Estimated by a model fitted to DFT

Formula  Theory  Remark  Work of separation [J/m²]
monoclinic Li3TaO4(001) with a tetragonal PbClF(001) overlayer  ML-predicted r²SCAN+rVV10  -  0.58
Nowotny–Juza LiZnP(110) with a CrSi2-type NbGe2(10-10) overlayer  ML-predicted r²SCAN+rVV10  this method failed a lab check: work of separation  1.48
Pm-3m TiRu(111) on R-3m Sb2Te3(0001)  ML-predicted r²SCAN+rVV10  this method failed a lab check: work of separation  2.72
cubic Li2S(111) with a cubic BAs(111)B overlayer  ML-predicted r²SCAN+rVV10  -  0.49
P-3m1 HfTe2(0001) on F-43m BAs(111)B  ML-predicted r²SCAN+rVV10  this method failed a lab check: work of separation  0.33
monoclinic NbSb2(20-1) with an α-Al(111) overlayer  ML-predicted r²SCAN+rVV10  -  1.36
tetragonal Hf5Te4(110) with a marcasite-type NiSb2(010) overlayer  ML-predicted r²SCAN+rVV10  -  1.02
tetragonal NbTe4(110) with a hexagonal Tc(0001) overlayer  ML-predicted r²SCAN+rVV10  -  1.87
Cd(0001)/WO3(−101) (monoclinic tungsten trioxide structure)  ML-predicted r²SCAN+rVV10  this method failed a lab check: a work of adhesion's change between two substrates  0.57
cubic TmAu(100) with a trigonal Sc2C(01-11) overlayer  ML-predicted r²SCAN+rVV10  -  2.52
tetragonal SnO2(110) with a tetragonal NbRu(110) overlayer  ML-predicted r²SCAN+rVV10  this method failed a lab check: work of separation  3.11
NaCl-type TbTe(100) with an orthorhombic PdSi(011) overlayer  ML-predicted r²SCAN+rVV10  -  1.45
monoclinic Ca3V2O8(201) with a tetragonal Zr2Ni(101) overlayer  ML-predicted r²SCAN+rVV10  this method failed a lab check: work of separation  2.11
ilmenite-type CaSnO3(10-14) with a hexagonal Hf5Al3N(10-10) overlayer  ML-predicted r²SCAN+rVV10  this method failed a lab check: work of separation  2.42
cubic LiI(100) with a tetragonal Mo2N(001) overlayer  ML-predicted r²SCAN+rVV10  this method failed a lab check: work of separation  0.69
cubic CuI(110) with a tetragonal Pb2ZrTiO6(110) [perovskite (100)] overlayer  ML-predicted r²SCAN+rVV10  -  0.34